Output of a DFT surrogate for possibly hypothetical materials (not first-principles results)

We ran ML-r2SCAN with HSE06 band edges on Ti on Pb's site in PbHgTi2O6 [R3] (remark: further charges may be stable) and found that its (-1/0) level relative to the valence band maximum is 2.67 eV.